Machine-learning estimates, not calculations

Formula & Theory & Remark & Work per unit area to separate the interface into two free surfaces [J/m²] \\
\hline
Cmcm CaAg(001) grown on Ibam silicon disulfide (010) & estimated r2SCAN+rVV10 & this method failed a lab check: work of separation & 0.4 \\